crystal	symmetry	theory	absorption of a small sphere in water (700 to 1350 nm) [μm²/μm³]
Cr	Cmcm	ML-r2SCAN	3.05
Ca3Sn2N2	P21/m, monoclinic	ML-r2SCAN	8.08
CaFe3Zr2N6	C2/m, monoclinic	ML-r2SCAN	6.31
Y3Pt2IrAl3	P-62m	ML-r2SCAN	6.34
Hf4Si5Se	Cmcm, orthorhombic	ML-r2SCAN+rVV10	5.33
CaRu2GeAs	I4mm, tetragonal	ML-r2SCAN	7.07
La7Tc7Sn21Ir	Pnma, orthorhombic	ML-r2SCAN	4.22
Zr6Sc2In	I4mm, tetragonal	ML-r2SCAN	4.45
Y2Ni	Cmcm, orthorhombic	ML-r2SCAN	5.78
ZrIn14Cu5	I4/m, tetragonal	ML-r2SCAN	2.28
Mg2Rh5GaAs2	P4/mbm	ML-r2SCAN	5.19
Y2Rh12Sn7	P-3	ML-r2SCAN	4.39
HfTa2VO	C2/m, monoclinic	ML-r2SCAN	4.59
MgZrRh	P4/nmm, tetragonal	ML-r2SCAN	4.78
Ba2LaZn10PdRh4	Pmm2, orthorhombic	ML-r2SCAN	5.33
Sr3Mg2Zn4	C2/m	ML-r2SCAN	4.41